Within ML-r²SCAN, YPd<sub>4</sub>Cu<sub>6</sub>Au<sub>2</sub> in #71 is found to have an interband ε2 (2 eV) of 17.

Within ML-r²SCAN, Ta<sub>2</sub>CrC<sub>2</sub> in #12 is found to have an interband ε2 (2 eV) of 21.

La<sub>2</sub>RuGa<sub>2</sub> in #12 was studied in ML-r²SCAN, where its interband ε2 (2 eV) equals 21.

Sr3Ca9Zr4Bi4O4 in Amm2 was studied in ML-r²SCAN, where its interband ε2 (2 eV) equals 7.

AuYV<sub>2</sub> in #123 was studied in ML-r²SCAN, where its interband ε2 (2 eV) equals 21.

Within ML-r²SCAN, Ti<sub>4</sub>Fe<sub>3</sub>Ni<sub>3</sub>Sn<sub>2</sub>Ge<sub>2</sub> in #111 is found to have an interband ε2 (2 eV) of 23.

Within ML-r²SCAN, In5Si3N in P63/mcm is found to have an interband ε2 (2 eV) of 30.

YCuAu<sub>2</sub> in #129 was studied in ML-r²SCAN, where its interband ε2 (2 eV) equals 12.

Within ML-r²SCAN, DyIn6S8 in C2/m is found to have an interband ε2 (2 eV) of 1.8.

Within ML-r²SCAN, BaSc<sub>3</sub>Ni<sub>2</sub>Ge<sub>3</sub> in #44 is found to have an interband ε2 (2 eV) of 17.

La<sub>2</sub>RhSn<sub>8</sub> in #123 was studied in ML-r²SCAN, where its interband ε2 (2 eV) equals 26.

Within ML-r²SCAN, NbNiRu<sub>2</sub> in #123 is found to have an interband ε2 (2 eV) of 44.

ZrCu6Al6 in Immm was studied in ML-r²SCAN, where its interband ε2 (2 eV) equals 20.

La<sub>2</sub>HfIrSn<sub>4</sub> in #38 was studied in ML-r²SCAN, where its interband ε2 (2 eV) equals 19.

Within ML-r²SCAN, La<sub>2</sub>NiAuZn in #11 is found to have an interband ε2 (2 eV) of 18.

CeMgGeO in #129 was studied in ML-r²SCAN, where its interband ε2 (2 eV) equals 10.

La<sub>3</sub>RuAg in #62 was studied in ML-r2SCAN+rVV10, where its interband ε2 (2 eV) equals 19.

Within ML-r²SCAN, Pd<sub>2</sub>GaAl<sub>2</sub> in #164 is found to have an interband ε2 (2 eV) of 15.

Within ML-r²SCAN, MgCu<sub>2</sub>As<sub>2</sub> in #139 is found to have an interband ε2 (2 eV) of 11.

Within ML-r²SCAN, Zn6Cd4Sb5Te3S2 in I4/mmm is found to have an interband ε2 (2 eV) of 4.6.

Zr6ZnTl in P4/mmm was studied in ML-r²SCAN, where its interband ε2 (2 eV) equals 21.

MnInCuSn in #216 was studied in ML-r²SCAN, where its interband ε2 (2 eV) equals 27.

Within ML-r²SCAN, V<sub>5</sub>NiIn<sub>4</sub> in #123 is found to have an interband ε2 (2 eV) of 22.

Within ML-r²SCAN, VPt<sub>2</sub>P in #63 is found to have an interband ε2 (2 eV) of 24.